Estimated by a model fitted to DFT

estimated HSE06 gives the Cu_i-O_i complex in alpha-quartz SiO2 (P3221) (remark: shallow levels aren't counted) an energy of the 0/-1 transition below the conduction band bottom of 3.84 eV.
ML-estimated HSE06 gives the Be_i-Li_i complex in wurtzite AlN (remark: shallow levels aren't counted) a E_C − ε(+1/-1) of 0.24 eV.
ML-HSE06 predicts that the nearest-neighbour configuration of a single Fe atom replacing Al and Ti at a site normally held by Al in α-Al2O3 (R-3c) (remark: shallow levels aren't counted) has a E_C − ε(-2/-3) of 0.31 eV.
ML-predicted HSE06 gives Ge on Si's site next to interstitial vanadium (V, which isn't a vacancy) in diamond cubic Si (Fd-3m) (remark: shallow levels aren't counted) a transition level below conduction band (+1/0) of 0.13 eV.